These calculated values have been blurred a little, so none is exact

We ran approximate HSE06 on C in place of one Si atom next to a Mg_Si substitution in alpha-quartz SiO2 in P3221 (remark: the host may rearrange around C_Si–Mg_Si(+1); C_Si–Mg_Si can rearrange into a lower defect; the host may rearrange around Mg_Si(+1); a lower state of Mg_Si(+1) may be missing) and found that its defect-pair binding energy for C_Si(0) + Mg_Si(+1) → C_Si–Mg_Si(+1) is 1.54 eV.
When the O vacancy paired with interstitial H in rutile (TiO2) is calculated with approximate HSE06 (remark: sensitive to the host's soft mode; the atom fills the vacancy), the ε(+1/0) referenced to the valence band edge is 3.58 eV.
When one F atom in an interstitial position and interstitial F side by side in wurtzite GaN in P63mc is calculated with approximate HSE06 (remark: the host may rearrange around F_i–F_i(0); F_i can rearrange into a lower defect), the neutral binding energy is 2.92 eV.
We ran approximate HSE06 on a complex of a Si_C substitution and interstitial O in 4H-SiC (remark: the host may rearrange around Si_C–O_i(+4); Si_C–O_i(+4) may not be converged) and found that its transition level above valence band (+4/+2) is 0.2 eV.
When Mg on the Hf site paired with N at an O site in HfZrO4 in Pc (an ordered alloy) is calculated with approximate HSE06, the binding energy when E_F lies at mid-gap is -0.48 eV.
When Si occupying one Zr site immediately neighbouring N at a site normally held by O in monoclinic ZrO2 is calculated with approximate HSE06 (remark: N_O–Si_Zr(+5) can rearrange into a lower defect; N_O–Si_Zr(+5) may not be converged; N_O–Si_Zr(+4) has rearranged away from the named sites), the transition level above valence band (+5/+4) is 0 eV.
When the Al_Ga-Ca_Ga complex in β-Ga2O3 in C2/m is calculated with approximate HSE06, the neutral binding energy is 0.17 eV.
When a N interstitial beside a Nb atom occupying a Hf site in monoclinic HfO2 is calculated with approximate HSE06 (remark: Nb_Hf–N_i can rearrange into a lower defect), the (+2/0) level measured from the valence band maximum is 2.14 eV.
We ran approximate HSE06 on the B-on-Be substitution immediately neighbouring H at an interstitial site in wurtzite BeO in P63mc (remark: B_Be–H_i(-4) may not be converged) and found that its charge-conserving binding energy for B_Be(-3) + H_i(-1) → B_Be–H_i(-4) is 0.31 eV.
We ran approximate r2SCAN on migration of interstitial F in Sc2O3 in Ia-3 (bixbyite, charge -1) and found that its activation energy for migration (in all three dimensions) is 1.65 eV.
When a single Sn atom replacing In and one N atom in place of a host O atom side by side in c-In2O3 is calculated with approximate HSE06, the energy of the +1/0 transition above the valence band top is 1.35 eV.
We ran approximate HSE06 on Sn substituting for Zn paired with substitutional S on the O site at nearest-neighbour distance in wurtzite ZnO in P63mc and found that its complex binding energy for total charge 0 is -0.49 eV.
When the nearest-neighbour configuration of the C_O substitutional defect and one C atom in place of a host O atom in α-Al2O3 is calculated with approximate HSE06 (remark: a level of C_O–C_O may be missing), the energy of the 0/-1 transition above the valence band top is 4.5 eV.
We ran approximate HSE06 on a missing O atom beside a Li_Mg substitution in rock-salt MgO and found that its binding energy with pair and constituents neutral is 4.32 eV.
We ran approximate r2SCAN on Si_Sn with a neighbouring V_Sn, q = -4 in rutile SnO2 and found that its migration barrier (along [0 0 1]) is 1.72 eV.
When the Si_B substitutional defect with the V_B defect as its nearest neighbour in bulk hexagonal BN is calculated with approximate HSE06 (remark: Si_B–v_B(-3) may not be converged; v_B can rearrange into a lower defect), the binding energy associated with Si_B(-1) + v_B(-2) → Si_B–v_B(-3) is 1.75 eV.
When N at an O site in α-quartz GeO2 is calculated with approximate HSE06, the ε(0/-1) − E_V is 3.51 eV.
When the Ge_C-N_C complex in C in Fd-3m is calculated with approximate HSE06, the binding energy (positive if they attract) (between neutral defects) is 0.87 eV.
When N in place of one O atom paired with a H_i interstitial in orthorhombic Si2N2O is calculated with approximate HSE06, the complex binding energy, N_O(-1) + H_i(-1) → N_O–H_i(-2) is -0.31 eV.
We ran approximate HSE06 on titanium in place of one molybdenum atom next to a sulfur vacancy in 2H-MoS2 and found that its transition level for 0/-1 relative to the VBM is -0.12 eV.
We ran approximate HSE06 on a complex of H at an interstitial site and substitutional Si on the La site at nearest-neighbour separation in hexagonal La2O3 in P-3m1 and found that its location of ε(+2/0) above the valence band edge is 3.44 eV.
We ran approximate HSE06 on the S_N-Sc_Al pair in wurtzite AlN and found that its transition level above valence band (+1/0) is 4.62 eV.
We ran approximate r2SCAN on Al_Nb + V_Nb complex in bcc Nb and found that its rate-limiting migration barrier (in all three dimensions) is 0.94 eV.
We ran approximate HSE06 on the first-neighbour pair formed by the Ni interstitial and N at a site normally held by Si in silicon (remark: the host may rearrange around N_Si–Ni_i(0)) and found that its reaction energy gain for N_Si(0) + Ni_i(0) → N_Si–Ni_i(0) is 0.24 eV.